These calculated values have been blurred a little, so none is exact

ordered Hf<sub>0.5</sub>Zr<sub>0.5</sub>O<sub>2</sub> in Pc, Ga atom occupying a Hf lattice site adjacent to a Ga atom occupying a Hf lattice site (Ga<sub>Hf</sub>–Ga<sub>Hf</sub>), alloy in an ordered configuration
functional: approximate DFT-HSE06
binding energy for (Ga<sub>Hf</sub>–Ga<sub>Hf</sub>)<sup>-2</sup> from Ga<sub>Hf</sub><sup>-1</sup> + Ga<sub>Hf</sub><sup>-1</sup> (energy cost of separating the pair): -0.28 eV

4H-silicon carbide in P6<sub>3</sub>mc, As atom occupying a Si lattice site adjacent to a P atom occupying a Si lattice site (As<sub>Si</sub>–P<sub>Si</sub>)
functional: approximate DFT-HSE06
binding energy for (As<sub>Si</sub>–P<sub>Si</sub>)<sup>+2</sup> from As<sub>Si</sub><sup>+1</sup> + P<sub>Si</sub><sup>+1</sup> (energy cost of separating the pair): -0.71 eV

B3 aluminum arsenide, Si atom occupying an Al lattice site adjacent to an As monovacancy (Si<sub>Al</sub>–V<sub>As</sub>)
functional: approximate DFT-HSE06
remark: Si_Al–v_As can rearrange into a lower defect
ε(0/+2) − E<sub>v</sub>: 1.21 eV

cubic diamond (carbon), substitutional Be adjacent to substitutional S (Be<sub>C</sub>–S<sub>C</sub>)
functional: approximate DFT-HSE06
binding energy for Fermi energy at the valence band edge (energy cost of separating the pair): 2.35 eV